Note: every value here is a machine-learned estimate of the named method's result; none was calculated or measured. Some random noise has been added.

The ML-predicted HSE06 value of the binding energy (positive if they attract) (between neutral defects) for Se(O)-Cu(Al) in θ-Al2O3 (C2/m) is about 1.3 eV.
We report the ML-predicted r2SCAN interfacial segregation energy (energy at the preferred interface site, taking the semiconductor interior as zero) for Ti at an interstitial site located at the Ge(100)/Au boundary (remark: an idealized interface) as about -2.7 eV.
The ML-predicted HSE06 result for the capture energy (drop in energy on adding one neutral interstitial to the neutral cluster) of the Zr_i defect held at the GeV complex in Si-I is 3.4 eV.
We consider Si on Zn's site next to interstitial Cr in zinc-blende ZnS (F-43m), for which the ML-predicted HSE06 complex binding energy for neutral defects (isolated defects minus complex) is 1.3 eV.
For reference, the ML-predicted r2SCAN segregation energy (negative when the best interface site is more stable than a site inside the semiconductor) for a single Na interstitial at the interface that Ge(100) forms with MoSi2 (remark: an idealized interface) is about -2.10 eV.
